Properties predicted by machine learning for known or invented materials (not simulated directly)

Ba<sub>2</sub>SbNbO<sub>6</sub> (P2/c) | ML-r2SCAN+U | effective hole mass: 0.86 mₑ
In2SnBr6 (P-1) | ML-r2SCAN+rVV10 | effective hole mass: 1.51 mₑ
lithium cerium arsenide (Li<sub>2</sub>CeAs<sub>2</sub>) (P-3m1) | ML-r²SCAN | effective hole mass: 1.40 mₑ
cadmium molybdenum fluoride (CdMoF<sub>6</sub>) (P312) | ML-r2SCAN+U | effective hole mass: 13.7 mₑ